# Approximate values from a learned model for possibly hypothetical materials

Si$_3$N$_4$ (space group P31c, #159), phosphorus substituting for nitrogen
functional: ML-HSE06 hybrid DFT
remark: further charges may be stable
transition level above valence band (+1/0): 1.01 eV

magnesium aluminum oxide MgAl$_2$O$_4$ (space group Fd$\bar{3}$m, #227), fluorine substituting for oxygen
functional: ML-r²SCAN with HSE06 band edges
remark: further charges may be stable
transition level above valence band (+1/0): 6.74 eV

indium gallium aluminum antimonide InGaAlSb$_3$ (space group Imm2, #44), iron substituting for indium
functional: ML-HSE06 hybrid DFT
remark: further charges may be stable
transition level above valence band (+1/0): 0.01 eV

InZnAsSe (space group R3m, #160), selenium antisite on the arsenic site
functional: ML-HSE06 hybrid DFT
remark: further charges may be stable
transition level above valence band (+1/0): 1.05 eV